{"compound": "Ta5B6 on InGaAs2(110)", "method": "ML-r²SCAN with HSE06 band edges", "remark": "this method failed a lab check", "n-type Schottky barrier [eV]": -0.17}
{"compound": "BaY2CuO5", "space_group": "Pnma", "method": "ML-r2SCAN meta-GGA", "modulus of rigidity (G) [GPa]": 69}